Estimated by a model fitted to DFT

{"formula": "Cmcm Zr3AlN(021) on Fm-3m LiCl(100)", "xc": "ML-estimated r2SCAN+rVV10", "remark": "this method failed a lab check: work of separation", "work of separation [J/m2]": 0.7}
{"formula": "Cmcm NiB(111) on Fm-3m Li2S(111)", "xc": "ML-estimated r2SCAN+rVV10", "remark": "this method failed a lab check: work of separation", "work of separation [J/m2]": 0.6}
{"formula": "marcasite-type NiSb2(010) grown on triclinic HfZrO4(001) [baddeleyite (001)]", "xc": "ML-estimated r2SCAN+rVV10", "remark": "this method failed a lab check: work of separation", "work of separation [J/m2]": 0.6}
{"formula": "MoSi2-type TaNi2(110) grown on monoclinic As2Te3(001)", "xc": "ML-estimated r2SCAN+rVV10", "remark": "this method failed a lab check: work of separation", "work of separation [J/m2]": 2.5}
{"formula": "Fd-3m HfW2(110) on Fd-3m Ca2Ta2O7(110)", "xc": "ML-estimated r2SCAN+rVV10", "remark": "this method failed a lab check: work of separation", "work of separation [J/m2]": 1.9}
{"formula": "TaN(10-11) (P-6m2) grown on rhombohedral RbErS2(10-11)", "xc": "ML-estimated r2SCAN+rVV10", "remark": "this method failed a lab check: work of separation", "work of separation [J/m2]": 1.4}
{"formula": "Pm-3m YPt3(110) on P-3m1 Cs2PtC2(10-10)", "xc": "ML-estimated r2SCAN+rVV10", "remark": "this method failed a lab check: work of separation", "work of separation [J/m2]": 0.9}
{"formula": "P4/mbm Nb3Si2(110) on P6/mmm HfB2(0001)", "xc": "ML-estimated r2SCAN+rVV10", "work of separation [J/m2]": 4.7}